# Estimates from a network trained on simulations for real and hypothetical materials

1. BaV$_3$(AsO$_4$)$_3$ [#74]: ML-r²SCAN+U m$_h$ 8.6 m₀